Estimated by a model fitted to DFT

ML-HSE06 run on wurtzite GaN, extra, interstitial Mn atom beside a H atom at an interstitial site finished: association energy for H_i(+1) + Mn_i(+3) → H_i–Mn_i(+4) = -1.1 eV
estimated HSE06 run on 4H-SiC [P63mc], nearest-neighbour pair of Cl on the C sublattice and O at a site normally held by C finished: binding energy associated with Cl_C(+3) + O_C(+2) → Cl_C–O_C(+5) = -2.2 eV